Estimates, from a fitted model

Each compound, then its ML-estimated a lattice parameter [Å]
LaAl₂P₂ (space group I4/mmm, No. 139) | 4.085
K2CaP4O12 (space group I-4) | 9.14
Fe1.5Zn1.5Si0.77Sb0.23 (space group P63/mmc) | 5.337
(SeH4)3MoO8 (space group I-42m) | 8.84
Hf₂N (dihafnium nitride) (space group P4₂/mnm, No. 136) | 4.584
Os0.97Co0.03B2 (space group P63/mmc) | 3.018
Ge7Pd20 (space group R-3) | 5.503
NdCo₄Al₈ (space group I4/mmm, No. 139) | 8.79
Mg₀.₈₅Fe₀.₁₅Cu₂GeSe₄ (space group I4̄2m, No. 121) | 5.764
AlBCl4 (space group P-42c) | 7.72
KMnFeCl₆ (space group Fd3̄m, No. 227) | 9.41
NaCa₄VO₇ (space group P6₃mc, No. 186) | 8.44
Au₂Lu (space group Fd3̄m, No. 227) | 4.074
Mg3Sc2Si3O12 (space group Ia-3d) | 11.92
Ba₄OF₆ (space group P4₂/nmc, No. 137) | 7.84
Yb₀.₈Ce₀.₂Al₂ (space group Fd3̄m, No. 227) | 8.89
Ce₃CN₀.₂₃Cl₀.₆₉ (space group Pm3̄m, No. 221) | 6.58
KCuP2 (space group I4/mmm) | 5.875
Ce2SbN (space group P4/nmm) | 4.601
Mn₂AsH₄F₁₃ (space group P4₃22, No. 95) | 7.78
Hf0.2CuNb0.8Ge (space group I4/mmm) | 5.090
TbZn₅ (space group P6/mmm, No. 191) | 5.204
KTbSe₂ (space group R3̄m, No. 166) | 4.207
ZrSi₀.₈₂As₀.₁₈Te (space group P4/nmm, No. 129) | 3.800